# Predictions of a model fitted to DFT for materials that may not exist (not calculations)

Compound & Space group & System & Functional & Remark & Result \\
\hline
Sr2SSe & R-3m & neutral Se vacancy, Se-rich & ML-r2SCAN+rVV10 & - & defect formation energy 5.33 eV \\
Pd4ZnBi & C2/m & - & ML-HSE06 & - & predicted band gap 0.00 eV \\
Ag$_{3}$In & Pm-3m & - & ML-r²SCAN & - & phonon-limited resistivity at 300 K 5.2 μΩ cm \\
Re$_{3}$W gate electrode on a-Al$_{2}$O$_{3}$ & - & - & ML-r²SCAN & a learned potential made the glass; this method failed a lab check & effective work function 4.21 eV \\
Zn0.6875Cd0.3125Se/Zn0.75Mg0.25Se0.9375Te0.0625 on InP(001) & - & - & ML-HSE06 + SOC & this method failed a lab check & electron barrier from the first layer into the second 0.35 eV \\
bilayer KRe2O4H7 & - & - & ML-r2SCAN+rVV10 & this method failed a lab check & work of separation 0.447 J/m² \\
Rb$_{2}$Ag$_{3}$F$_{5}$ & Ibam & - & ML-r²SCAN & - & hole mass 2.33 m_e \\
LaY3(BO3)4 & R32 & (01-18) surface & ML-r²SCAN & - & ionization energy 5.78 eV \\